According to ML-r2SCAN+rVV10, BaScPb₃AuSe₅S(1̄11) surface (P1, No. 1) has an ionization potential of 4.9 eV.

At the ML-r2SCAN level, CaLu₃AlSiO₉(100) surface (P2₁/c, No. 14) shows an ionization potential of 5.6 eV.

At the ML-r2SCAN level, the (40-1) surface of SrEuBr4 (C2/m) shows an ionization potential of 3.5 eV.

According to ML-r2SCAN+rVV10, Al₂HfS₅(101̄) surface (P1̄, No. 2) has an ionization potential of 6.5 eV.

At the ML-r2SCAN level, CuZrP₂Se₆(001) surface (C2, No. 5) shows an ionization potential of 5.6 eV.

According to ML-r2SCAN+rVV10, NaSrFeF₆(013) surface (P2₁2₁2₁, No. 19) has an ionization potential of 6.9 eV.

According to ML-r2SCAN+U, the (11-1) surface of LuNbO4 (P21/c) has an ionization potential of 7.3 eV.

According to ML-r2SCAN+rVV10, ordered In₀.₇₅Ga₁.₂₅O₃(201̄) surface (Cm, No. 8) has an ionization potential of 7.5 eV.